These calculated values have been blurred a little, so none is exact

Q: What does approximate HSE06 hybrid DFT give for Ca on Zr's site next to Sr on Zr's site in monoclinic ZrO2 (space group P21/c) (remark: the host may rearrange around Ca_Zr–Sr_Zr(0); the host may rearrange around Ca_Zr–Sr_Zr(-2))?
A: The transition level (0/−2) above E_v is 1.36 eV.

Task: estimate the approximate HSE06 hybrid DFT result for B_{C}-N_{C} in 4H-SiC (space group P6₃mc).
Answer: donor level (+1/0) above E_v -0.3 eV

Q: What does approximate HSE06 hybrid DFT give for F_{O}-N_{O} in m-HfO₂ (remark: at or just beyond a band edge in HSE06)?
A: The double acceptor level (−1/−2) above E_v is 5.89 eV.